Values estimated by a neural network for materials that may not exist

1. PbSb (I4mm): ML-r²SCAN energy of formation 0.01 eV per atom
2. rhombohedral Pt2Ag6TaZr6Hf12 (R3m, #160): ML-r²SCAN energy of formation -0.20 eV per atom